Machine-learning estimates for possibly hypothetical materials (not calculations).

* amorphous As63Si37 oxide: ML-r2SCAN+rVV10 (remark: a learned potential made the glass) Young's modulus 48.9 GPa
* amorphous In30Pb18Zr52: ML-r²SCAN (remark: a learned potential made the glass; the modulus is about 15% above a fully relaxed glass's) Young's modulus 67 GPa
* CuZn (110) in contact with Li-terminated lithium aluminate (101) (γ-LiAlO2 type): ML-r2SCAN+rVV10 (remark: this method failed a lab check) work of separation 0.62 J/m²
* Sb(0001) on Sr-ended SrHfO3(010) (orthorhombic perovskite structure): ML-r2SCAN+rVV10 (remark: this method failed a lab check) work of separation 0.36 J/m²
* Mg5CdO6 in C2/m, In on Cd's site: ML-DD-RSH-CAM (remark: further charges may be stable) transition level above valence band (+1/0) 5.81 eV
* Sn(OH)Cl3·3H2O in P2_1/c, No. 14: ML-r2SCAN+rVV10 hole mass 9.7 m_e
* hafnium (10-11) [P6_3/mmc]/RbLaS2 (10-14) [R-3m], coincidence cell 2: ML-r2SCAN+rVV10 with HSE06 band edges (remark: this method failed a lab check) electron barrier 0.32 eV
* amorphous Hf0.86Nb0.14O2.07: ML-r2SCAN+rVV10 (remark: a learned potential made the glass) Young's modulus 142 GPa
* La2Al2Ge3 in R-3m: ML-r²SCAN bulk modulus 67 GPa
* LaY7O12 in C2/c, No. 15, Mg(La): ML-HSE (remark: further charges may be stable) transition level above valence band (0/-1) 0.87 eV
* C2/m Sc2Si2O7(110) on Fm-3m Mg2Si(110): ML-r2SCAN+rVV10 with HSE06 band edges valence offset (film less substrate) -4.89 eV
* amorphous SiO2/HfO2 with an oxide layer of 75% Ta and 25% Ce: ML-r²SCAN (remark: a learned potential made the glass; this method failed a lab check; the HfO2 is largely crystalline) threshold shift -0.384 V
* HgTi(PO4)2 in C2/m, No. 12: ML-r²SCAN mean electron effective mass 2.32 m_e
* Ca2CdPtSe2O2 in Pna2_1, No. 33: ML-r2SCAN and HSE06 static dielectric constant 14.3
* HfCuBi in I4/mmm, (102) surface: an ML model of the study of adsorption in HSE06+D4 (starting from r2SCAN's structures) adsorption energy of H by HSE06+D4 -0.71 eV
* amorphous Mg60Al40 oxide: ML-r2SCAN with HSE06's shift (remark: a learned potential made the glass; this method failed a lab check) estimated Tauc gap 4.63 eV
* Mg15AgAs6Au2 in Cmcm, No. 63: ML-r2SCAN+rVV10 formation energy -0.56 eV/atom
* MgZrO3 in R3c, No. 161, V(O), Δμ at the growth limit of lowest defect ΔHf: ML-r2SCAN with HSE06 band edges (remark: further charges may be stable) formation energy with Fermi level in mid gap -0.10 eV
* Cu4Al3MoO8 in R-3m, No. 166: ML-HSE formation energy -1.97 eV/atom
* CaHfSb in I4/mmm, No. 139: ML-r2SCAN+rVV10 formation energy -0.80 eV/atom
* NaCu(IO3)3 in P-1, No. 2, I(Na): ML-HSE (remark: further charges may be stable) transition level above valence band (+1/0) 2.32 eV
* Sn4Zr2Ta2O13 in P1: ML-r²SCAN mean electron effective mass 1.02 m_e
* Cs15SbMoAs6Au3 in Pmma: ML-HSE estimated band gap 0.53 eV
* Mg8Ni15Ge12 in P6_3/mcm, No. 193, Ni_Ge + Ge_Ni antisite pair, charge: 0: ML-r²SCAN energy to exchange two nearby atoms 1.18 eV